Surrogate-model predictions

When the 1NN complex of La on the Hf sublattice with the Se-on-O substitution in monoclinic HfO2 in P21/c is calculated with estimated HSE06, the binding energy of the complex formed via La_Hf(+1) + Se_O(+6) → La_Hf–Se_O(+7) is 1.22 eV.
When cadmium in place of one zirconium atom next to a cadmium atom occupying a zirconium site in zircon, ZrSiO4 is calculated with estimated HSE06 (remark: shallow levels aren't counted), the transition level for -1/-2 relative to the VBM is 1.15 eV.
We ran surrogate HSE06 on Zn at a site normally held by Sr as a nearest neighbour of one Fe atom in place of a host Ti atom in tetragonal SrTiO3 (remark: shallow levels aren't counted) and found that its transition level below conduction band (-1/-2) is 0.31 eV.
When the Mg_Al substitutional defect immediately neighbouring one Fe atom in an interstitial position in α-Al2O3 in R-3c is calculated with ML-estimated HSE06 (remark: shallow levels aren't counted), the (+2/+1) level measured from the valence band maximum is 2.06 eV.